Estimates, from a fitted model

# ML-estimated band gap [eV]; ML-estimated formation enthalpy [eV/atom]; ML-estimated coefficient of thermal conductivity [W/m·K]; ML-estimated rigidity modulus [GPa]
Li2Pt0.6Co0.4Se2 is 1.14 -0.92 1.52 18
CdGeSb0.2As1.8 is 0.51 -0.11 3.01 28
CsZr0.2W1.8O6 is 3.40 -2.37 1.59 37
EuGeRbS4 (P2_1) is 1.72 -1.37 1.20 13
MgWO3.2S0.8 is 3.35 -2.24 2.91 34
CsLa0.97Nd0.03S2O8 is 7.43 -2.39 1.97 22
Ga0.06In0.94As (F-43m) is 0.47 -0.29 10.6 29
Lu2CdTe4 is 1.14 -1.20 1.32 17
In2O15Sr3Y6 is 4.67 -3.36 1.91 68
Cl4Hg2N2S3 is 2.96 -0.18 0.75 7.1
Rb2Mg(H2I2N7)2·2H2O is 3.38 -0.25 1.11 6.2
Sn3VO5F is 2.12 -1.97 2.16 23
Li2Se6Sn2Zn is 1.95 -0.77 1.68 16
YSn3PSe10 is 1.44 -0.61 0.96 13
Mo0.11W0.89S2 is 2.09 -0.91 87 42
Sb2Se2.48S0.52 is 1.19 -0.26 0.88 15
BN0.95S0.05 (P6_3mc) is 5.79 -1.32 101 170
C6InK3N6 is 6.68 -0.12 2.08 3.6
aluminum iodate (Al(IO3)3) is 4.26 -0.88 1.58 25
Sn0.75Ge0.25Se is 0.91 -0.42 0.87 17
Na0.9Ag0.1F is 6.51 -2.75 2.93 25
As3FeGdS4 is 1.09 -0.83 1.29 29
ClGd2O4Y is 5.20 -3.68 2.78 46
SrSi5.95Ge1.05N10 is 4.20 -1.17 7.1 100
Er2Ir2S7 is 1.33 -1.30 4.85 51
Zr0.1Ti0.9S3 (P21/m) is 1.08 -1.28 3.15 27
Zn0.12Cd0.88O is 2.58 -1.38 4.23 47
Ag4Ba6Na2Pd3Si9 is 0.69 -0.49 8.5 29
Zn0.989Ag0.011Te is 2.25 -0.60 9.5 23
Pb0.29Sn0.71Se is 0.31 -0.45 0.99 25
K5Nd3Cd3Se10 is 2.51 -1.53 1.22 16
C15BrCl5.4F0.6 (P-1) is 2.38 0.07 2.77 5.3